Values estimated by a neural network for real and hypothetical materials (not calculations)

Within ML-r²SCAN+rVV10, TiLa$_{3}$Sb$_{5}$ [No. 193] is found to have an estimated band gap of 0.0 eV.

amorphous SiO2/HfO2 with an oxide layer of 50% Ce and 50% Mo was studied in ML-r²SCAN (remark: a learned potential made the glass; this method failed a lab check; the HfO2 is largely crystalline), where its threshold shift equals -0.48 V.